Estimates, from a fitted model

# ML-estimated Debye characteristic temperature [K]
Be2SnO4, 670
Te2S5, 174
Ge12H2O25, 459
K2Ti2Sb2O, 194
orthorhombic EuMg0.5Tl1.5 (#62), 153
IN3Nb4, 355
EuIr2, 216
WTaLaSPd, 216